{"compound": "ordered Hf₀.₅Zr₀.₅Ta₂O₇", "space_group": "Pbcn", "method": "ML-r2SCAN", "density of states effective mass of holes [mₑ]": 3.9}
{"compound": "Ca2BiSbO6", "space_group": "R3", "method": "ML-r2SCAN", "density of states effective mass of holes [mₑ]": 5.4}
{"compound": "Rb₂TcCl₄F₂", "space_group": "C2/m", "method": "ML-r2SCAN+rVV10", "density of states effective mass of holes [mₑ]": 6.7}
{"compound": "Sr3VN3", "space_group": "P63/m", "method": "ML-r2SCAN", "density of states effective mass of holes [mₑ]": 8.8}
{"compound": "ordered TlI₀.₂₅Br₀.₇₅", "space_group": "Cmmm", "method": "ML-r2SCAN+rVV10", "density of states effective mass of holes [mₑ]": 0.63}
{"compound": "C16H17ClAs2F3", "space_group": "P-1", "method": "ML-r2SCAN+rVV10", "density of states effective mass of holes [mₑ]": 8.5}
{"compound": "ordered LiI₀.₇₅Br₀.₂₅", "space_group": "Cmmm", "method": "ML-r2SCAN+rVV10", "density of states effective mass of holes [mₑ]": 2.84}
{"compound": "CsNbTeO₆", "space_group": "P312", "method": "ML-r2SCAN", "density of states effective mass of holes [mₑ]": 6.2}